Within ML-r2SCAN+rVV10 with HSE06 band edges, Br on S's site in K2SeS4 (Pnma) (in the growth that favours it most) (remark: further charges may be stable) is found to have a formation energy with the Fermi level at midgap of 1.3 eV.

A (10-14)-oriented surface of mercury barium selenide (HgBaSe2) (R3m) was studied in ML-r2SCAN+rVV10, where its γ_surf equals 0.4 J m-2.

the Sr-Mg-Cu compound SrMg3Cu2 (P6/mmm) was studied in ML-r²SCAN, where its room-temperature resistivity equals 13 uOhm cm.

Within ML-r²SCAN, a (0 0 1)-oriented surface of Al2B14Ni6Y2Zn3 (Immm) is found to have a work function of 4.3 eV.

2L-Pt2SbTe2 was studied in ML-r2SCAN+rVV10 (remark: this method failed a lab check), where its separation work equals 0.56 J m-2.

Within ML-r²SCAN, the hafnium monosilicide/boron phosphide (110) interface is found to have an interface energy E_int of 1.5 J m-2.

Within ML-HSE06 + SOC, the Si0.8125Ge0.0625Sn0.125/Si0.46875Ge0.40625Sn0.125 heterojunction, pseudomorphic on Si0.5Ge0.5(001) (remark: this method failed a lab check) is found to have a conduction band offset (second layer relative to the first layer) of 0.1 eV.

Within ML-r²SCAN, an isolated Ag solute atom in face-centered cubic Pt is found to have an enthalpy of dissolution of the solute from its elemental form of 0.1 eV.

CrGe8O56V15 (R3) was studied in ML-HSE, where its estimated VBM–CBM gap equals 2.3 eV.

Ca migration by the vacancy mechanism in CaNbO4 (P-1) (charge: 2, path: the easiest) was studied in ML-r2SCAN on a learned potential's paths, where its diffusion barrier equals 1.5 eV.

Within ML-r²SCAN, La3AsTe3 (R3c) is found to have an ε(0) of 26.

Within ML-r2SCAN+D3, a-As27Si8Te65 (remark: a learned potential made the glass) is found to have a ΔE_form of 0.1 eV atom⁻¹.

HfBeN (P63/mmc) was studied in ML-r²SCAN, where its room-temperature resistivity equals 21 uOhm cm.

CaIn3Sc2Tl3Zr4 (P1) was studied in ML-r²SCAN, where its unscreened plasma frequency equals 2.0 eV.

Within ML-r2SCAN+rVV10, a-Ge25Se64Sn7Te4 (remark: a learned potential made the glass) is found to have a Young's modulus (Y) of 16 GPa.

strontium copper titanium oxide (SrCu3Ti4O12) (Im-3) was studied in ML-r²SCAN, where its incompressibility equals 225 GPa.

Rb3CsIrO4 (C2/c) was studied in ML-r²SCAN, where its ΔHf equals -1.3 eV atom⁻¹.

CoNi4Rh4 (I4/mmm) was studied in ML-r²SCAN, where its unscreened plasma frequency equals 5.4 eV.

Within ML-r²SCAN, Si and Nb on each other's sites in Nb4SiC2 (Cmcm) (charge: 0) is found to have a close anti-site pair energy of 4.9 eV.

the single-layer platinum diselenide/HfSiS interface was studied in ML-r2SCAN+rVV10 with HSE06 band edges (remark: this method failed a lab check), where its electron Schottky barrier equals 0.8 eV.

Ca39Co45Zr16 metallic glass was studied in ML-r²SCAN (remark: a learned potential made the glass), where its per-atom formation energy equals 0.1 eV atom⁻¹.

Gold at the scandium position (Au_{Sc}) in SbScSe3 (R3m) was studied in ML-HSE (remark: further charges may be stable), where its acceptor ionization energy (0/-) equals 0.0 eV.

A (01-18)-oriented surface of Ba2Ge8O39Pb6Si6Zn3 (R3m) was studied in ML-r²SCAN, where its γ_surf equals 1.1 J m-2.

HfPd6Sn (Fm-3m) was studied in ML-r²SCAN, where its intraband plasma energy at the r2SCAN level equals 2.5 eV.